Surrogate-model predictions

We ran ML-predicted r2SCAN+rVV10 on the HfRu(111) [Pm3̄m]/CuGaS₂(103) [I4̄2d] interface (remark: this method failed a lab check: work of separation) and found that its work of separation W_sep is 2.98 J m⁻². When the Mo₃B₂(110) [P4/mbm]/WC(101̄0) [P6̄m2] interface is calculated with ML-predicted r2SCAN+rVV10, the work of separation W_sep is 5.5 J m⁻². When the Ti₂GaC(0001) [P6₃/mmc]/HfO₂(111) [Fm3̄m] interface is calculated with ML-predicted r2SCAN+rVV10 (remark: this method failed a lab check: work of separation), the work of separation W_sep is 2.35 J m⁻². When the Ho(0001) [P6₃/mmc]/ScAlN₂(100) [Pmc2₁] [wurtzite (11-20)] interface is calculated with ML-predicted r2SCAN+rVV10 (remark: this method failed a lab check: work of separation), the work of separation W_sep is 2.53 J m⁻².